Surrogate-model predictions

According to ML-r²SCAN+rVV10, the Zr(0001)–calcium hexaboride-type YB6(111) interface (remark: this method has passed no lab check, and failed one on pairs that react) has a work of separation W_sep of 3.3 J/m^2. According to ML-r²SCAN+rVV10, AlP(100) with a HoTl(100) overlayer (remark: this method failed a lab check: work of separation) has a work of separation W_sep of 2.73 J/m^2. According to ML-r²SCAN+rVV10, Na(110) with a Pd3Sn(100) overlayer has a work of separation W_sep of 1.72 J/m^2. At the ML-r²SCAN+rVV10 level, ZnAl2Se4(001) with an Ag2ZnSnS4(001) overlayer shows a work of separation W_sep of 0.95 J/m^2.